the Mg(0001)/monolayer MoSe2 contact was studied in ML-r²SCAN+rVV10 with HSE06 band edges (remark: this method failed a lab check), where its Schottky barrier height for electrons equals 0.54 eV.

Hf2Co5Si4C3 in Pma2 was studied in ML-DFT (r2SCAN), where its G equals 119 GPa.

Within ML-DFT (r2SCAN), Co2Si on N-terminated diamond(111) is found to have an interfacial energy γ of 4.95 J/m2.

Within ML-r²SCAN+U and HSE06, Mg3VO6 in Cmc2_1 is found to have an electronic part of the relative permittivity (εel) of 3.66.